These calculated values have been blurred a little, so none is exact

A Sr dopant on a Hf site next to a Ta dopant on a Hf site in polar orthorhombic HfO2 in Pca21, no. 29 was studied in approximate hybrid DFT (HSE06), where its pair binding energy (neutral pair from neutral constituents, isolated defects minus complex) equals 3.5 eV.

An Al dopant on a Si site next to a vacancy on the O sublattice in HfSiO4 in I41/amd, no. 141 was studied in approximate hybrid DFT (HSE06), where its pair binding energy ((Al_Si-V_O)^1+ formed from Al_Si^1- + V_O^2+, isolated defects minus complex) equals 1.12 eV.

Ge on C's site next to interstitial C in C in Fd-3m was studied in approximate hybrid DFT (HSE06), where its pair binding energy ((Ge_C-C_i)^1- formed from Ge_C^0 + C_i^1-, isolated defects minus complex) equals 2.59 eV.

Within approximate hybrid DFT (HSE06), a vacancy on the O sublattice next to H in an interstitial position in α-quartz SiO2 in P3221, no. 154 is found to have a pair binding energy (neutral pair from neutral constituents, isolated defects minus complex) of 1.21 eV.

Within approximate hybrid DFT (HSE06), a Be dopant on a Ga site next to a Zn dopant on a Ga site in monoclinic Ga2O3 (remark: the host may rearrange around Be_Ga–Zn_Ga(+2)) is found to have a pair binding energy ((Be_Ga-Zn_Ga)^2+ formed from Be_Ga^1+ + Zn_Ga^1+, isolated defects minus complex) of 0.16 eV.

Within approximate hybrid DFT (HSE06), Ga on Si's site next to interstitial Ni in diamond cubic Si in Fd-3m is found to have a pair binding energy (neutral pair from neutral constituents, isolated defects minus complex) of 0.4 eV.

A Ta dopant on a Hf site next to H in an interstitial position in HfZrO4 in Pc, no. 7 (modeled as an ordered alloy) was studied in approximate hybrid DFT (HSE06), where its pair binding energy ((Ta_Hf-H_i)^1- formed from Ta_Hf^0 + H_i^1-, isolated defects minus complex) equals 0.39 eV.

Within approximate hybrid DFT (HSE06), a Mg dopant on an Al site next to a Mg dopant on an Al site in wurtzite AlN in P63mc, no. 186 is found to have a pair binding energy (neutral pair from neutral constituents, isolated defects minus complex) of 0.36 eV.

Si on C's site next to Si on C's site in 4H-SiC in P63mc was studied in approximate hybrid DFT (HSE06), where its pair binding energy (EF at the CBM, isolated defects minus complex) equals -0.21 eV.

Within approximate hybrid DFT (HSE06), a B dopant on a Ge site next to a B dopant on a Ge site in zinc blende SiGe in F-43m, no. 216 (modeled as an ordered alloy) is found to have a pair binding energy (neutral pair from neutral constituents, isolated defects minus complex) of -0.72 eV.

An O dopant on a N site next to a vacancy on the N sublattice in alpha-GaN was studied in approximate hybrid DFT (HSE06), where its pair binding energy (EF at the VBM, isolated defects minus complex) equals -1.44 eV.

Al on Si's site next to Ti on Si's site in β-Si3N4 in P63/m was studied in approximate hybrid DFT (HSE06), where its pair binding energy (EF at the VBM, isolated defects minus complex) equals -0.05 eV.